Crystal, Space group, Method, Direct-transition absorption onset at α = 10 × 10⁴ cm⁻¹ [eV]
FrCu2O2, Imma, ML-r²SCAN shifted to the HSE06 gap, 3.05
SmIn2ScO6, "C2/c, no. 15", ML-r²SCAN shifted to the HSE06 gap, 4.79
Mn5CuO12, "P4/nmm, no. 129", ML-r²SCAN+U+rVV10 shifted to the HSE06 gap, 2.33
Na3Ca2US6, "C2/m, no. 12", ML-r²SCAN shifted to the HSE06 gap, 3.78
Na3BaGe2Br9, P-3m1, ML-r²SCAN+rVV10 shifted to the HSE06 gap, 3.56
nickel gallium oxide (NiGa2O4), "Cm, no. 8", ML-r²SCAN+U shifted to the HSE06 gap, 5.09
Cs4Hg3SbBr5Cl8, "P21/c, no. 14", ML-r²SCAN+rVV10 shifted to the HSE06 gap, 3.54
Ca3Sc2Ge3O12, Ia-3d, ML-r²SCAN shifted to the HSE06 gap, 6.50
C9H16N3O2As, "P21, no. 4", ML-r²SCAN+rVV10 shifted to the HSE06 gap, 5.11
Ca3SrMnO6, "R-3c, no. 167", ML-r²SCAN+U shifted to the HSE06 gap, 4.31
Zn2GeAs2, "P21/c, no. 14", ML-r²SCAN shifted to the HSE06 gap, 1.71
B3S3F3, "C2/m, no. 12", ML-r²SCAN shifted to the HSE06 gap, 5.12
Ba3TaN3, "P63/m, no. 176", ML-r²SCAN shifted to the HSE06 gap, 1.27
Al2Te2S, Pnma, ML-r²SCAN+rVV10 shifted to the HSE06 gap, 3.60
Ag2SiTe3, "P21/c, no. 14", ML-r²SCAN shifted to the HSE06 gap, 1.95
Cs4VI3, "Cmmm, no. 65", ML-r²SCAN+rVV10 shifted to the HSE06 gap, 3.28